# Approximate values from a learned model for real and hypothetical materials

With ML-r2SCAN+rVV10, we obtain for Al2Si2O5(OH)4 in Cc, #9 a mass density of 2.46 g/cm3.